Estimated by a model fitted to DFT

Formula & Symmetry & Case & Theory & Remark & Result \\
\hline
hafnon (HfSiO4) & - & In in place of one Hf atom next to an extra, interstitial F atom & surrogate HSE06 & shallow levels aren't counted & transition level above valence band (0/-1) 1.49 eV \\
wurtzite AlN & P63mc & complex of a Ga_N substitution and a magnesium atom occupying an aluminum site & ML-HSE06 & shallow levels aren't counted & ε(0/-1) above the valence band maximum 3.17 eV \\
wurtzite GaN & - & tantalum replacing a gallium atom beside an indium atom occupying a gallium site & surrogate HSE06 & shallow levels aren't counted & position of the +2/+1 level above the VBM 2.5 eV \\
monoclinic HfO2 & - & Nb on Hf's site next to interstitial K & surrogate HSE06 & shallow levels aren't counted & transition level for +2/+1 relative to the VBM 3.5 eV \\